Predictions of a model fitted to DFT (not first-principles results).

At the ML-r²SCAN+rVV10 and r²SCAN level, TaNbAg₆Se₄S₄ [P-43m, #215] shows a highest shear-mode piezoelectric charge coefficient of 6.5 pC/N. According to ML-r²SCAN, Cs₄La₃YTe₄S₄ [P-4m2, #115] has a highest shear-mode piezoelectric charge coefficient of 3.4 pC/N. At the ML-r²SCAN+rVV10 and r²SCAN level, BeZnCd₄S₁₀ [Pm, #6] shows a highest shear-mode piezoelectric charge coefficient of 13.9 pC/N. According to ML-r²SCAN+rVV10 and r²SCAN, Ag2MgSnSe4 [I-42m] has a highest shear-mode piezoelectric charge coefficient of 14.8 pC/N. At the ML-r²SCAN+U+rVV10 and HSE06 level, CoO(OH) (cobalt oxyhydroxide) [R3m, #160] shows a highest shear-mode piezoelectric charge coefficient of 11.9 pC/N. At the ML-r²SCAN+U level, LaGaTeO6 [P42nm] shows a highest shear-mode piezoelectric charge coefficient of 9.6 pC/N. At the ML-r²SCAN level, Li₄Mg(NH₂)₆ [C222₁, #20] shows a highest shear-mode piezoelectric charge coefficient of 1.70 pC/N. According to ML-r²SCAN and PBEsol+U, Pt₁₅Sn₁₄S₁₈ [R3, #146] has a highest shear-mode piezoelectric charge coefficient of 3.26 pC/N. At the ML-r²SCAN+rVV10 and r²SCAN level, Ag3NbSe4 [P-43m] shows a highest shear-mode piezoelectric charge coefficient of 10.8 pC/N. At the ML-r²SCAN level, Mg₂CaGeO₄ [Cc, #9] shows a highest shear-mode piezoelectric charge coefficient of 21.7 pC/N. According to ML-r²SCAN+U and HSE06, Fe₂GaCrO₆ [P1, #1] has a highest shear-mode piezoelectric charge coefficient of 9.5 pC/N. At the ML-r²SCAN level, CaIn₄S₇ [Pmn2₁, #31] shows a highest shear-mode piezoelectric charge coefficient of 23.5 pC/N. According to ML-r²SCAN+rVV10 and r²SCAN, Ba₂Ag₄Sn₂TeS₃O₄ [P1, #1] has a highest shear-mode piezoelectric charge coefficient of 22.2 pC/N. At the ML-r²SCAN level, LiGaRh₄O₈ [F-43m, #216] shows a highest shear-mode piezoelectric charge coefficient of 0.56 pC/N. According to ML-r²SCAN, PbTiO₄ [Pc, #7] has a highest shear-mode piezoelectric charge coefficient of 29.1 pC/N. At the ML-r²SCAN level, Mg₈Nb₃SiSnN₁₃ [Pmn2₁, #31] shows a highest shear-mode piezoelectric charge coefficient of 16.4 pC/N. According to ML-r²SCAN+rVV10 and r²SCAN, Sr₂Ca₂BiSbSe [I4mm, #107] has a highest shear-mode piezoelectric charge coefficient of 1.69 pC/N. At the ML-r²SCAN+U and HSE06 level, Na₃B(CO₃)(VO₄) [P2₁, #4] shows a highest shear-mode piezoelectric charge coefficient of 13.8 pC/N. According to ML-r²SCAN, melilite-type Ca₂ZnSi₂O₇ has a highest shear-mode piezoelectric charge coefficient of 5.0 pC/N. According to ML-r²SCAN+U and HSE06, VP2O7 [P21] has a highest shear-mode piezoelectric charge coefficient of 8.5 pC/N. According to ML-r²SCAN, KZnVO₄ [I-4, #82] has a highest shear-mode piezoelectric charge coefficient of 25.8 pC/N. At the ML-r²SCAN+rVV10 and r²SCAN level, Al5As3Se3 [Pmm2] shows a highest shear-mode piezoelectric charge coefficient of 4.9 pC/N. At the ML-r²SCAN+rVV10 and r²SCAN level, Ga₄SnSb₂S [P-6, #174] shows a highest shear-mode piezoelectric charge coefficient of 8.9 pC/N. At the ML-r²SCAN level, Nb₃AsP₆O₂₄ [R3, #146] shows a highest shear-mode piezoelectric charge coefficient of 24.7 pC/N.